{"formula": "a-Al2O3–Y2O3–BaO (56.5 mol% Al2O3, 17.4 mol% Y2O3, 26.1 mol% BaO)", "xc": "ML-r2SCAN+rVV10", "remark": "a learned potential made the glass", "average distance between bonded atoms [Å]": 2.15}